Predictions of a model fitted to DFT for known or invented materials (not simulated directly):

a Ru$_3$Mo gate electrode on a-ZrO$_2$ was studied in ML-DFT (r2SCAN) (remark: a learned potential made the glass), where its unrelaxed work of separation equals 2.3 J/m².